Approximate values from a learned model for known or invented materials (not first-principles results):

ML-DFT-r2SCAN run on La₅Ag₃Sb (P6₃/mcm, no. 193) finished: imaginary part of the interband dielectric function at 3 eV = 8.8
ML-r2SCAN+rVV10 run on Rh(001)/B-type pentoxide-structured Ta₂O₅(100) interface (remark: this method failed a lab check) finished: equilibrium contact angle = 121 degrees
ML-DD-RSH-CAM run on TeSeO₄ (Cc, no. 9), Nb(Te) (remark: further charges may be stable) finished: (0/+1) charge transition level below the CBM = 1.98 eV
ML-DFT-r2SCAN run on Al₅Si₃N (P6₃/mcm, no. 193) finished: reflectivity (650 nm) = 59.2 %
ML-r2SCAN with HSE06's shift run on a-Si₀.₇Ti₀.₃O₂ (remark: a learned potential made the glass; this method failed a lab check) finished: n (λ = 633 nm) = 1.659
ML-r2SCAN+rVV10 run on YSi₂(103) [I4₁/amd] deposited on Cu₂CdSiSe₄(110) [Pmn2₁] finished: shortest interatomic distance across the interface = 2.32 Å
ML-DFT-r2SCAN run on TiBe24Mo (P4/nmm) finished: solar absorptance of an opaque sample = 42.4 %
ML-DFT-r2SCAN run on Sr4Ga3Si (Pmm2) finished: cohesive energy (E_coh) = 3.04 eV/atom